Machine-learning estimates, not calculations

rutile IrO$_2$(101)/cubic ScAl$_3$(110) by ML-r²SCAN+rVV10 → work of separation 4.47 J/m²
Pm-3m RuAl(100) on R-3m NaHF2(11-20) by ML-r²SCAN+rVV10 (remark: this method failed a lab check: work of separation) → work of separation 0.9 J/m²
fluorite ThO$_2$(110)/orthorhombic LaGaO$_3$(001) by ML-r²SCAN+rVV10 → work of separation 1.46 J/m²
CuPd(110) on rock salt-structured CaO(001) by ML-r²SCAN+rVV10 (remark: this method failed a lab check: a work of adhesion's change between two substrates) → work of separation 1.11 J/m²
cubic LuS(100)/trigonal AgScSe$_2$(10$\bar{1}$2) by ML-r²SCAN+rVV10 (remark: this method failed a lab check: work of separation) → work of separation 1.21 J/m²
rhombohedral SrNiF$_6$(10$\bar{1}$0)/tetragonal CaMoO$_4$(112) by ML-r²SCAN+rVV10 → work of separation 0.69 J/m²
P4/nmm SrHCl(001) on I-42m Cu2ZnGeSe4(001) by ML-r²SCAN+rVV10 → work of separation 0.39 J/m²
orthorhombic Zr$_3$AlN(010)/β-Mo$_2$N(101) by ML-r²SCAN+rVV10 → work of separation 4.71 J/m²
Pm-3m RuAl(110) on P2/c ScTaO4(110) by ML-r²SCAN+rVV10 (remark: this method failed a lab check: work of separation) → work of separation 1.3 J/m²
cubic YMg(100)/triclinic HfZrO$_4$(001) [baddeleyite (001)] by ML-r²SCAN+rVV10 (remark: this method failed a lab check: work of separation) → work of separation 3.11 J/m²
Pm-3m LiTl(110) on P4/mmm TiAlN2(001) [rock salt (100)] by ML-r²SCAN+rVV10 → work of separation 1.33 J/m²
NiAl(110) on Ti-ended Ti3SiC2(0001) (312 MAX structure) by ML-r²SCAN+rVV10 (remark: this method has passed no lab check, and failed one on pairs that react) → work of separation 4.09 J/m²